Estimates for ideal, clean interfaces

the In2O3(0001) (corundum type)–Be(0001) interface was studied in surrogate r2SCAN+rVV10 (remark: this method failed a lab check: a work of adhesion's change between two substrates), where its interface separation energy equals 1.43 J/m2.
Within surrogate r2SCAN+rVV10, D022 NbGa3(112)/orthorhombic Sr2Sn(001) (remark: this method failed a lab check: work of separation) is found to have a work of separation per unit area of 1.59 J/m2.
Within surrogate r2SCAN+rVV10, Pnma Pt2Ge3(100) on I41/amd Mo2N(001) is found to have a work of separation per unit area of 2.75 J/m2.
Within surrogate r2SCAN+rVV10, antifluorite Rh2P(110)/cubic Li2S(110) (remark: this method failed a lab check: work of separation) is found to have a work of separation per unit area of 1.56 J/m2.
Within surrogate r2SCAN+rVV10, hexagonal Pr(0001)/rhombohedral CdCl2(0001) (remark: this method failed a lab check: work of separation) is found to have a work of separation per unit area of 1.14 J/m2.
Within surrogate r2SCAN+rVV10, I-42d AgGaTe2(110) on R-3m RbNdS2(10-14) is found to have a work of separation per unit area of 0.44 J/m2.
orthorhombic Y3TaO7(110)/trigonal Ge2Sb2Te5(0001) was studied in surrogate r2SCAN+rVV10, where its work of separation per unit area equals 0.38 J/m2.
Within surrogate r2SCAN+rVV10, Cmcm ScGe(001) on C2/c YNbO4(010) (remark: this method failed a lab check: work of separation) is found to have a work of separation per unit area of 1.3 J/m2.
orthorhombic BaSiO3(001)/tetragonal Rb2CaH4(001) was studied in surrogate r2SCAN+rVV10, where its work of separation per unit area equals 0.47 J/m2.
cubic HfB12(110)/hcp Lu(10-10) was studied in surrogate r2SCAN+rVV10, where its work of separation per unit area equals 5.42 J/m2.
Within surrogate r2SCAN+rVV10, antifluorite Ir2P(111)/cubic TmMg(100) is found to have a work of separation per unit area of 4 J/m2.
cubic AlAs(110)/tetragonal BaSrTi2O6(110) [perovskite (100)] was studied in surrogate r2SCAN+rVV10, where its work of separation per unit area equals 1.11 J/m2.